Estimated by a model fitted to DFT

hexagonal lanthanum sesquioxide, carbon–carbon defect pair (C<sub>La</sub>–C<sub>O</sub>); ML-DFT-HSE06 (remark: shallow levels aren't counted); trap depth E<sub>c</sub> − E<sub>t</sub> (-/+): 2.01 eV